Al$_{21}$Cu$_3$P$_6$Sc$_6$W$_4$ (space group No. 99)
functional: ML-DFT-r2SCAN
reflectance (dip in reflectance): 49.7 %

HfSeTi$_2$ (space group No. 63)
functional: ML-DFT-r2SCAN
reflectance (dip in reflectance): 46.9 %

AlNiSn (space group No. 107)
functional: ML-DFT-r2SCAN
reflectance (dip in reflectance): 48.6 %

Sc9Te2As6Se (space group Pm)
functional: ML-DFT-r2SCAN
reflectance (dip in reflectance): 33.9 %

La$_4$MgZn$_2$ (space group No. 166)
functional: ML-DFT-r2SCAN
reflectance (dip in reflectance): 57.2 %

Y2ZnTe (space group R3m)
functional: ML-r2SCAN+rVV10
reflectance (dip in reflectance): 26.9 %

CoPtSi$_4$ (space group No. 10)
functional: ML-r2SCAN+rVV10
reflectance (dip in reflectance): 36.0 %

Si3Ga7 (space group C2/m)
functional: ML-DFT-r2SCAN
reflectance (dip in reflectance): 65.9 %

Hg$_3$Nd (space group No. 194)
functional: ML-DFT-r2SCAN
reflectance (dip in reflectance): 48.3 %

Ag$_3$Sb$_4$Sr$_2$Zn (space group No. 115)
functional: ML-r2SCAN+rVV10
reflectance (dip in reflectance): 37.9 %

Ga$_3$Mn$_3$Zr$_2$ (space group No. 12)
functional: ML-DFT-r2SCAN
reflectance (dip in reflectance): 48.5 %

S$_2$Sc$_3$Se$_2$ (space group No. 65)
functional: ML-DFT-r2SCAN
reflectance (dip in reflectance): 14.2 %